Estimated by a model fitted to DFT

TiAl$_{3}$(001)/Nb$_{3}$Pt(100) junction / ML-estimated r²SCAN+rVV10 / work of interfacial separation: 4.41 J/m^2
Ta$_{4}$AlC$_{3}$(0001)/Ru$_{5}$Si$_{3}$(110) junction / ML-estimated r²SCAN+rVV10 / work of interfacial separation: 5.27 J/m^2
Pa(101)/TaO$_{2}$(100) junction / ML-estimated r²SCAN+rVV10 / work of interfacial separation: 3.2 J/m^2
P63/mmc Be(0001) on Fm-3m Yb(100) / ML-estimated r²SCAN+rVV10 / work of interfacial separation: 2.44 J/m^2
TbTe(100)/Li$_{2}$Se(110) junction / ML-estimated r²SCAN+rVV10 (remark: this method failed a lab check: work of separation) / work of interfacial separation: 0.34 J/m^2
MgGeAs$_{2}$(001)/SrTiN$_{2}$(001) junction / ML-estimated r²SCAN+rVV10 / work of interfacial separation: 0.6 J/m^2
Pm-3m ZrRu(111) on P-3m1 AgScSe2(10-12) / ML-estimated r²SCAN+rVV10 (remark: this method failed a lab check: work of separation) / work of interfacial separation: 2.41 J/m^2
CuAu(101)/TaN-terminated Ta$_{2}$N(10$\bar{1}$1) stack / ML-estimated r²SCAN+rVV10 (remark: this method has passed no lab check, and failed one on pairs that react) / work of separation (WoS): 2.52 J/m^2
Pbam Y4C5(010) on P63/mmc TlInS2(0001) / ML-estimated r²SCAN+rVV10 (remark: this method failed a lab check: work of separation) / work of interfacial separation: 1.54 J/m^2
MgAu(100)/Cs$_{2}$SnCl$_{6}$(100) junction / ML-estimated r²SCAN+rVV10 (remark: this method failed a lab check: work of separation) / work of interfacial separation: 0.31 J/m^2
CuZn(110) on B2O3(01−11) (trigonal boria structure) / ML-estimated r²SCAN+rVV10 (remark: this method failed a lab check: a work of adhesion's change between two substrates) / work of separation (WoS): 0.28 J/m^2
Hf(0001)/Zr-terminated SrZrO$_{3}$(010) stack / ML-estimated r²SCAN+rVV10 (remark: this method failed a lab check: a work of adhesion's change between two substrates) / work of separation (WoS): 2.03 J/m^2
La(111)/rutile-structured SiO$_{2}$(110) stack / ML-estimated r²SCAN+rVV10 (remark: this method failed a lab check: a work of adhesion's change between two substrates) / work of separation (WoS): 1.65 J/m^2
LaGa$_{2}$(10$\bar{1}$2)/AlInAs$_{2}$(100) [zincblende (110)] junction / ML-estimated r²SCAN+rVV10 (remark: this method failed a lab check: work of separation) / work of interfacial separation: 1.59 J/m^2
GaSb(110)/SrBiO$_{3}$(10$\bar{1}$) junction / ML-estimated r²SCAN+rVV10 / work of interfacial separation: 1.81 J/m^2
Ir$_{3}$Ge$_{7}$(100)/MoB(001) junction / ML-estimated r²SCAN+rVV10 / work of interfacial separation: 2.54 J/m^2